Surrogate-model predictions

Task: estimate the ML-estimated r²SCAN+rVV10 result for C2/m Nb6C5(11-1) on Pm-3m ThTe(111).
Answer: separation work 3.05 J m-2

Q: What does ML-estimated r²SCAN+rVV10 give for P-31c Ti6O(10-10) on P-3m1 HfTe2(0001)?
A: The separation work is 1.89 J m-2.